Output of a DFT surrogate (not simulated directly).

Calculations on SmMnB4 [Pbam] with ML-r2SCAN meta-GGA yield a bulk modulus B_0 of 182 GPa. With ML-r2SCAN+rVV10, we obtain for Er4Mg2BeCdTe10 [Cc] a bulk modulus B_0 of 44.3 GPa. Calculations on ZrV4As2 [I4/m] with ML-r2SCAN meta-GGA yield a bulk modulus B_0 of 153 GPa. With ML-r2SCAN+rVV10, we obtain for Rb2CdBr4 [P21/c] a bulk modulus B_0 of 13.8 GPa.